{"compound": "Ba0.5Sr0.5ZrO3/LaLuO3 heterostructure, coherently strained to (001)-oriented PbHf0.75Ti0.25O3", "method": "an ML model of a dielectric-dependent hybrid + SOC", "remark": "this method failed a lab check", "conduction band step from Ba0.5Sr0.5ZrO3 to LaLuO3 [eV]": 1.91}